Output of a DFT surrogate for real and hypothetical materials (not calculations):

With ML-r2SCAN+rVV10, we obtain for amorphous Nb62Y32Sr6 oxide (remark: a learned potential made the glass) an E-modulus of 85 GPa.
Calculations on the a-ZrO1.22N0.52/InGaAs2 heterojunction with ML-r2SCAN with hybrid band edges (remark: a learned potential made the glass; this method failed a lab check) yield a conduction-band edge of Zr1O1.22N0.52 above that of InGaAs2 of 1.7 eV.
With an ML model of a learned potential, we obtain for amorphous Si17.4Mg13Sr6.7Ta2.4O60.5 a density (d) of 3.4 g/cc.
With ML-r2SCAN+rVV10 with HSE06 band edges, we obtain for the S_Te defect in Bi2Te2S [#166] (in the growth that favours it most) (remark: further charges may be stable) a formation energy (EF = Eg/2) of 0.2 eV.
With ML-r2SCAN with hybrid band edges, we obtain for the a-TiO2/4H-SiC heterojunction (remark: a learned potential made the glass; this method failed a lab check) a conduction-band edge of TiO2 above that of 4H-SiC of -0.4 eV.
With ML-r2SCAN, quasi-harmonic to first order, we obtain for CaRh3Be2 [#191] an αV/3 at 300 K (r2SCAN) of 10 ×10⁻⁶ K⁻¹.
Calculations on the Al3Sc (111)–CdF2 (111) interface with ML-r2SCAN+rVV10 with HSE06 band edges yield an n-type SBH of 0.1 eV.
Calculations on Na2CoU2(N2O4)6·4H2O [#2] with ML-r2SCAN+U yield a bulk modulus B0 of 24 GPa.